Approximate values from a learned model:

[ML-r2SCAN+rVV10] bilayer AuRbCl4 (remark: this method failed a lab check): interfacial work of separation = 0.22 J/m²
[ML-r2SCAN+rVV10] ZrCl2 homobilayer (remark: this method failed a lab check): interfacial work of separation = 0.25 J/m²
[ML-r2SCAN+rVV10] TaNi2Te3 homobilayer (remark: this method failed a lab check): interfacial work of separation = 0.35 J/m²
[ML-r2SCAN+rVV10] CdCl2 homobilayer (remark: this method failed a lab check): interfacial work of separation = 0.18 J/m²
[ML-r2SCAN+rVV10] Ta2CuS4 homobilayer (remark: this method failed a lab check): interfacial work of separation = 0.40 J/m²
[ML-r2SCAN+rVV10] bilayer ZrBr2 (remark: this method failed a lab check): interfacial work of separation = 0.25 J/m²
[ML-r2SCAN+rVV10] ZnC4H2O4(H2O)2 homobilayer (remark: this method failed a lab check): interfacial work of separation = 0.62 J/m²
[ML-r2SCAN+rVV10] bilayer PdTeS4 (remark: this method failed a lab check): interfacial work of separation = 0.32 J/m²